However they are worded, all statements below give machine-learned estimates of the named method's results, not calculations or measurements. Some random noise has been added.

Modelling the TaPd2/Ge(110) heterointerface hosting an extra Hf atom between lattice sites (remark: an idealized interface) with ML-estimated r2SCAN, one finds that the energy of segregation (dopant at the optimal interface site minus dopant in the semiconductor) is -3.7 eV.
The interfacial work of separation for Al(111) deposited over F at a coverage of 0.75 ML on molybdenum disilicide-type MoSi2(001) (remark: not checked against measurements), according to ML-estimated r2SCAN, is about 0.4 J/m².
Here the binding energy for SiGe, ordered as zinc blende (the real alloy is random) with the Ru_i defect sitting right next to Ni at a site normally held by Ge (remark: all defects neutral) is given by ML-estimated HSE06 as about 1.7 eV.
The work of adhesion (energy per area to part the interface into relaxed surfaces, leaving the impurity where the energy is lower) obtained with ML-estimated r2SCAN+rVV10 for K(110) bonded to TaN-ended TaN(10-11) (tungsten carbide structure) with 1.1e15 S atoms per square centimetre in between (remark: this method has passed no lab check, and failed one on pairs that react) is 1.3 J/m2.
For the relaxed work of separation (impurity left on the energetically preferred surface) for Co(0001) deposited over 2.6e14 O atoms per square centimetre on Y2SiO5(-111) (X2 oxyorthosilicate structure) (remark: this method failed a lab check: a work of adhesion's change between two substrates), the ML-estimated r2SCAN+rVV10 value is 1.25 J/m².
The predicted minimum segregation energy (interface minus semiconductor interior, at the most favourable site) for a single Sb atom replacing Si at the junction of LaSi and SiGe(001) (remark: an idealized interface), using ML-estimated r2SCAN, is -1.54 eV.
In ML-estimated HSE06, the pairwise binding energy associated with the nearest-neighbour configuration of a single Ca atom replacing Ge and an extra Hf atom between lattice sites in SiGe (remark: all defects neutral) is about 2.6 eV.
ML-estimated r2SCAN predicts the interface segregation energy (referenced to the dopant inside the semiconductor, negative if the best interface site attracts it) for the Nb/Si(110) interface with interstitial vanadium (remark: an idealized interface) to be about -2.68 eV.
